amorphous Zr64Al36 oxide
functional: ML-r²SCAN+rVV10
remark: a learned potential made the glass
gravimetric density: 4.82 g/cm^3

Fm-3m Ag(111) on Fm-3m Rb2TeCl6(111)
functional: ML-r²SCAN+rVV10
remark: this method failed a lab check
work of separation: 0.40 J m-2

Sc$_{2}$GeSe [Im-3m, cubic]
functional: ML-r²SCAN+rVV10
elastic shear modulus: 55 GPa

Ti$_{4}$BeSnS$_{2}$ [P-6m2, hexagonal]
functional: ML-r²SCAN+D4
elastic shear modulus: 70 GPa

Te$_{2}$H$_{5}$CuO$_{4}$P [P2$_{1}$, monoclinic]
functional: ML-HSE06
predicted band gap: 2.36 eV

AgV$_{2}$S$_{4}$ [C2/m, monoclinic], neutral vacant sulfur site, S-rich limit
functional: ML-r2SCAN
ΔE$_{f}$: 1.62 eV

LiTiAlGeN$_{4}$ [I-4, tetragonal]
functional: ML-r²SCAN, quasi-harmonic to first order
r²SCAN orientation-averaged coefficient of linear thermal expansion at 300 K: 4.3 10⁻⁶/K

CsGdZnS3 [Cmcm], at 300 K
functional: ML-r²SCAN+rVV10
phonon thermal conductivity of the isotopically pure crystal: 2.07 W/mK

NaCuSe [P6$_{3}$/mmc, hexagonal], (10-12) slab
functional: an ML model of the study of adsorption in HSE06+D4 (starting from r²SCAN+rVV10's structures)
adsorption energy ΔE_O calculated with HSE06+D4: 1.59 eV

Mg$_{2}$Cu$_{4}$Si$_{2}$H$_{4}$F [P4mm, tetragonal]
functional: ML-r2SCAN
intrinsic resistivity at 300 K: 13.7 μΩ cm

EuTi$_{2}$V$_{4}$Fe$_{4}$Co [I4/mmm, tetragonal]
functional: ML-r2SCAN
plasma frequency: 2.79 eV

Ba3Dy4O9 [R32]
functional: ML-r²SCAN+rVV10
elastic shear modulus: 52 GPa

Si$_{7}$Co$_{3}$Al$_{10}$ [P2/m, monoclinic], (102) slab
functional: ML-PBEsol
WF: 4.37 eV

amorphous Si12Sb88
functional: ML-r²SCAN+rVV10
remark: a learned potential made the glass
ΔE$_{f}$: 0.13 eV atom⁻¹

Y2Lu4Zr6Ti3N18 [P-1]
functional: ML-r2SCAN
effective mass of electrons: 0.50 m_0

silicon carbide [P6$_{3}$mc, hexagonal], aluminum at the carbon position, Δμ at the growth limit of lowest defect ΔH$_{f}$
functional: ML-r²SCAN with HSE06 band edges
remark: further charges may be stable
defect formation enthalpy with the Fermi energy at midgap: 7.37 eV

Sr0.5Ca0.5SnO3/La0.5Y0.5Al0.25Sc0.75O3 on CaZr0.75Ti0.25O3(001)
functional: an ML model of a dielectric-dependent hybrid + SOC
remark: this method failed a lab check
VBO (Sr$_{0.5}$Ca$_{0.5}$SnO$_{3}$ − La$_{0.5}$Y$_{0.5}$Al$_{0.25}$Sc$_{0.75}$O$_{3}$): -0.86 eV

amorphous silicon scandium yttrium oxide (Sc/(Si+Sc+Y) = 0.15, Y/(Si+Sc+Y) = 0.08)
functional: ML-HSE06
remark: a learned potential made the glass
predicted E$_{g}$ including tail states: 5.84 eV

Li$_{15}$AgPt$_{8}$H$_{16}$F$_{64}$ [C2, monoclinic]
functional: ML-HSE06
predicted band gap: 3.58 eV

ScAlO$_{3}$ (100) on top of ZnO (11-20), lattice match 2
functional: ML-r²SCAN+rVV10
remark: this method failed a lab check
work of separation: 1.68 J m-2

C dissolved in Co at 450 K
functional: ML-r2SCAN
free energy of solute segregation to grain boundaries: -0.69 eV

Rb13Bi17O32 [I-4]
functional: ML-r²SCAN+U
bulk modulus B: 25.9 GPa

ZnSeO3 [Pnma]
functional: ML-r²SCANh
ε$_{s}$: 15.2

nickel tungstate [C2/m, monoclinic]
functional: ML-r²SCAN+U
remark: without LO-TO splitting
highest optical phonon frequency at Γ: 978 cm^-1